Every entry in this file is a machine-learned estimate of what the listed functional would return, not a calculated or measured result. Some random noise has been added.

Estimated HSE06 binding energy (neutral pair relative to its separate neutral parts, positive if bound) for the nearest-neighbour configuration of Mo at an interstitial site and substitutional N on the O site in La2O3: 3.31 eV.
Going by estimated HSE06, the neutral binding energy (referenced to the two isolated neutral defects, positive if pairing is favoured) for a defect pair in monolayer MoSe2 with a single B adatom next to an empty Mo lattice site should be 3.6 eV.
[estimated HSE06] The pairwise binding energy for the product of one Ta atom in an interstitial position falling into a vacant Sr site in tetragonal SrTiO3 (remark: all defects neutral) is 7.9 eV.
Modelling Be at a site normally held by B adjacent to Te substituting for As in zinc-blende BAs with estimated HSE06, one finds that the pair stabilization energy (energy saved by combining two neutral defects into a neutral complex) is about 2.53 eV.
As for one Ta atom in an interstitial position in the first coordination shell of substitutional Fe on the In site in In2O3 (remark: all defects neutral), the binding energy with estimated HSE06 comes out at 2.83 eV.
As for the W_La substitutional defect and Ru at an interstitial site side by side in hexagonal La2O3, the binding energy (energy released when two neutral defects form a neutral pair) with estimated HSE06 comes out at 2.4 eV.
For a single C atom replacing O and an extra N atom between lattice sites in adjacent positions in the zircon, ZrSiO4 lattice, the neutral binding energy (referenced to the two isolated neutral defects, positive if pairing is favoured) at the estimated HSE06 level of theory is about 4.30 eV.
